Quick answer: Ti$_{0.78}$Mo$_{0.22}$Ge has a room-temperature ML-estimated elastic modulus E of 354 GPa.